Estimates for ideal, clean interfaces

When Li2O(111) covered by SnSe2(0001) is calculated with ML-estimated r²SCAN+rVV10, the W_sep is 0.32 J m-2.
We ran ML-estimated r²SCAN+rVV10 on Zr(0001) deposited on TiB(210) (FeB structure) (remark: this method has passed no lab check, and failed one on pairs that react) and found that its W_sep is 3.82 J m-2.
We ran ML-estimated r²SCAN+rVV10 on MgCN2(01-12) covered by Ti3O(10-10) (remark: this method failed a lab check: work of separation) and found that its W_sep is 1.2 J m-2.
When Cu(100) covered by Pd16S7(110) is calculated with ML-estimated r²SCAN+rVV10, the W_sep is 2.97 J m-2.
When Ca(100) covered by PrHg(111) is calculated with ML-estimated r²SCAN+rVV10, the W_sep is 1.36 J m-2.
We ran ML-estimated r²SCAN+rVV10 on Fm-3m Au(111) on I-42d MgSiAs2(001) (remark: this method failed a lab check: work of separation) and found that its W_sep is 1.56 J m-2.
We ran ML-estimated r²SCAN+rVV10 on Ir(111) deposited on MoO3(100) (molybdite structure) (remark: this method failed a lab check: a work of adhesion's change between two substrates) and found that its W_sep is 1 J m-2.
When NbRu(111) covered by LaH2(110) is calculated with ML-estimated r²SCAN+rVV10, the W_sep is 2.67 J m-2.
We ran ML-estimated r²SCAN+rVV10 on I4/mcm Ta2Si(101) on I-42d AgInSe2(101) (remark: this method failed a lab check: work of separation) and found that its W_sep is 2 J m-2.
When V3Si(100) covered by Ag3Sn(001) is calculated with ML-estimated r²SCAN+rVV10, the W_sep is 2.66 J m-2.
We ran ML-estimated r²SCAN+rVV10 on Pt2Ge(10-10) covered by Zr5Te6(11-20) and found that its W_sep is 2.62 J m-2.
We ran ML-estimated r²SCAN+rVV10 on BiOF(001) covered by Ba3SnO(110) (remark: this method failed a lab check: work of separation) and found that its W_sep is 0.62 J m-2.